Surrogate-model predictions (not first-principles results):

We ran ML-r2SCAN+rVV10 with HSE06 band edges on β-silicon nitride-type Si$_{3}$N$_{4}$(10$\bar{1}$0) with a Sn(100) overlayer and found that its E$_{c}$ − E$_{F}$ at the interface is 3.48 eV.
When an Al$_{2}$Ge$_{2}$O$_{7}$(110) slab (space group Fdd2, orthorhombic) (from the bulk band edges) is calculated with ML-HSE06 hybrid DFT, the E$_{vac}$ − E$_{VBM}$ is 9.16 eV.
When intermetallic Sm$_{5}$Al$_{9}$Zn$_{6}$ (space group P2$_{1}$/m, monoclinic) is calculated with ML-r2SCAN meta-GGA (remark: 4f levels left out), the predicted energy band gap is 0.00 eV.
We ran ML-r2SCAN with HSE06 band edges on a substitutional B impurity at the Ge site (B$_{\mathrm{Ge}}$) in CsLaGe (cesium lanthanum germanide) (space group Pnma, orthorhombic) (at the chemical potential limit most favorable to the defect) (remark: further charges may be stable) and found that its ΔH$_{f}$ (E$_{F}$ = E$_{VBM}$ + E$_{g}$/2) is 2.33 eV.
When amorphous 57.9SiO$_{2}$·32.8ZnO·9.3B$_{2}$O$_{3}$ is calculated with ML-r2SCAN with HSE06's shift (remark: a learned potential made the glass; this method failed a lab check), the predicted optical band gap E$_{g}$ from the Tauc plot is 4.85 eV.
We ran ML-r2SCAN meta-GGA on Ga$_{2}$AsP(001) covered by LaSi$_{2}$ and found that its interfacial energy per unit area (γ$_{int}$) is -0.14 J/m^2.
When rhombohedral K2ThI2Br4 (space group R-3m) is calculated with ML-r2SCAN+rVV10, the effective mass of holes is 2.08 m0.
We ran ML-r2SCAN meta-GGA on Cs$_{2}$LiVS$_{4}$ (cesium lithium vanadium sulfide) (space group Fddd, orthorhombic) and found that its high-frequency dielectric constant ε$_{∞}$ (r2SCAN) is 3.64.
We ran ML-HSE06 hybrid DFT on a (10$\bar{1}$0) slab of SrCa$_{2}$Te$_{3}$ (strontium calcium telluride) (space group P$\bar{3}$m1, trigonal) (from the bulk band edges) and found that its E$_{vac}$ − E$_{VBM}$ is 4.17 eV.
We ran ML-r2SCAN meta-GGA on CaLa3Mn4Al17 (space group Pmmm) and found that its incompressibility is 75 GPa.
When amorphous Ge40As27Si13S20 is calculated with ML-r2SCAN+D3 (remark: a learned potential made the glass), the predicted band gap E$_{g}$ excluding band-tail states is 1.35 eV.
When Ba on InGaP2(001) is calculated with ML-r2SCAN meta-GGA, the interfacial energy per unit area (γ$_{int}$) is -2.19 J/m^2.
When Sc$_{5}$GeTe$_{4}$ (space group I4/m, tetragonal) is calculated with ML-r2SCAN meta-GGA, the shear modulus is 37.9 GPa.
We ran ML-r2SCAN meta-GGA on CsNbO3 (space group P-421c) and found that its enthalpy of formation is -2.69 eV atom⁻¹.
We ran ML-HSE06 hybrid DFT on amorphous La$_{0.49}$Si$_{0.45}$Ti$_{0.06}$O$_{1.212}$N$_{0.362}$ (remark: a learned potential made the glass) and found that its predicted band gap including tail states is 4.03 eV.
When NaPr$_{3}$Ge$_{4}$O$_{13}$ (space group P$\bar{1}$, triclinic) is calculated with ML-r2SCAN meta-GGA, the average linear thermal expansivity at T = 300 K is 8.1 ×10⁻⁶ K⁻¹.
When BaSO$_{4}$(100) with an In(101) overlayer is calculated with ML-r2SCAN+rVV10 with HSE06 band edges, the E$_{c}$ − E$_{F}$ at the interface is 2.90 eV.
When an intermetallic DyIrMg$_{2}$(110) slab (space group Cmcm, orthorhombic) is calculated with ML-r2SCAN meta-GGA, the workfunction is 3.04 eV.
We ran ML-HSE06+D3 on Al2Te6Pb5Se2 (space group C2) and found that its predicted energy band gap is 1.38 eV.
When the (112) surface of PmMg2Cu4Ge4 (space group I4/mmm) is calculated with ML-r2SCAN meta-GGA, the energy of hydrogen adsorption with the regularized-restored SCAN (r²SCAN) functional is -0.30 eV.
When amorphous Ge$_{6}$Sb$_{17}$Se$_{33}$S$_{44}$ is calculated with ML-r2SCAN+rVV10 (remark: a learned potential made the glass), the mass density ρ$_{m}$ is 3.79 g/cm3.
We ran ML-r2SCAN meta-GGA on gallium dissolved at low concentration in beta-Ca and found that its enthalpy of solution from the pure element is -0.30 eV.
When GeMoO$_{4}$ (space group P2$_{1}$2$_{1}$2, orthorhombic) is calculated with ML-r2SCAN+U, the average electron effective mass is 1.59 m0.
We ran ML-r2SCAN with hybrid band edges on amorphous Al0.9Ti0.1O1.55 on 4H-SiC (remark: a learned potential made the glass; this method failed a lab check) and found that its CBO (Al$_{0.9}$Ti$_{0.1}$O$_{1.55}$ − 4H-SiC) is 0.72 eV.